Within ML-r2SCAN+rVV10, AlTiHfOx glass (Al:Ti:Hf = 44:43:13) (remark: a learned potential made the glass) is found to have a density ρ of 4.53 g/cm3.
tetragonal PdIn4 (#87) was studied in ML-DFT-r2SCAN, where its predicted band gap Eg equals 0.00 eV.
Within ML-HSE06 + spin-orbit coupling, the In0.1875Ga0.8125As/In0.1875Ga0.8125P0.6875Sb0.3125 heterojunction on a (001) InP substrate (remark: this method failed a lab check) is found to have a conduction band lineup (In0.1875Ga0.8125P0.6875Sb0.3125 measured from In0.1875Ga0.8125As) of 0.49 eV.
monoclinic C12H4B2I2Cl4 (#15) was studied in ML-r2SCAN+rVV10, where its hole effective mass equals 3.6 m0.
Te in the Ir matrix (T = 600 K) was studied in ML-DFT-r2SCAN, where its grain boundary segregation free energy equals -1.33 eV.
ML HfSe2 supported on Ni (111) was studied in ML-r2SCAN+rVV10 with HSE06 band edges (remark: this method failed a lab check), where its ΦBn equals 0.23 eV.
the diamond (100)–Ta5B6 interface was studied in ML-r2SCAN with HSE06 band edges (remark: this method failed a lab check), where its ΦBn equals 4.32 eV.
Within ML-r2SCAN+D3, Si–As–Se–S glass (6 at.% Si, 29 at.% As, 7 at.% Se and 58 at.% S) (remark: a learned potential made the glass) is found to have a formation energy per atom (ΔEf) of -0.15 eV per atom.
Within ML-DFT-r2SCAN, Ba in Ti at 600 K is found to have a grain boundary segregation free energy of -0.61 eV.
Within an ML model of a dielectric-dependent hybrid + spin-orbit coupling, the β-Al0.75Ga1.25O3/β-Al0.5In0.5GaO3 heterojunction on a (−201) β-Ga2O3 substrate (remark: this method failed a lab check) is found to have a conduction band lineup (β-Al0.5In0.5GaO3 measured from β-Al0.75Ga1.25O3) of -0.49 eV.
Within ML-r2SCAN+U, trigonal KBa2FeGe2O8 (#164) is found to have an effective mass of electrons of 11.2 m0.
A Li vacancy defect (Vac_Li) in monoclinic LiMgAlSe3 (#9) was studied in ML-r2SCAN+rVV10 with HSE06 band edges (remark: further charges may be stable), where its transition level ε(0/−) measured from the VBM equals 1.06 eV.
A Nd-on-Cd substitution (Nd_Cd) in rhombohedral ordered CdSe0.25S0.75 (#160) was studied in ML-r2SCAN+rVV10 with HSE06 band edges (remark: further charges may be stable; 4f levels left out), where its transition level ε(+/0) measured from the VBM equals 1.67 eV.
Within ML-r2SCAN+rVV10, ML WSi2N4 supported on Pd (110) is found to have an unrelaxed separation energy per unit area of 0.77 J/m^2.
Li2NdCuBi (P-3m1) was studied in ML-DFT-r2SCAN, where its resistivity ρ at 300 K equals 56 μΩ-cm.
monoclinic Cu2TcI6 (#14) (temperature: 300) was studied in ML-r2SCAN+rVV10, where its isotopically pure average lattice thermal conductivity at room temperature (r2SCAN, BTE) equals 0.65 W/m·K.